| crystal | symmetry | method | result |
|---|---|---|---|
| Y6CoS2 | R3m | ML-r2SCAN+rVV10 | ω_p,max 1.6 eV |
| K2Na4Al3Sb3S12 | R-3m | ML-r2SCAN shifted to the HSE06 gap | predicted optical absorption onset relative to E_g 0.19 eV |
| BaCa2GaP3 | Cm | ML-r2SCAN+SOC | energy separation of the spin-split conduction bands 0 meV |
| InSnO3 | P-31m | ML-r2SCAN shifted to the HSE06 gap | long-wavelength refractive index 2.0 |
| AcTeRhF4 | P2/c | ML-DFT-r2SCAN | predicted slope of E_g versus the natural logarithm of volume -0.5 eV |
| YCu3Mn4O12 | C2/m | ML-r2SCAN+U | spectral reflectance R(λ) at 450 nm 26 % |
| La2Be2Ni11Bi5 | P4_2/mnm | ML-DFT-r2SCAN | hyperbolic bandwidth 0.00 eV |
| La3InO6 | Cmc2_1 | ML-r2SCAN+rVV10 | hole effective mass along c 3.0 m₀ |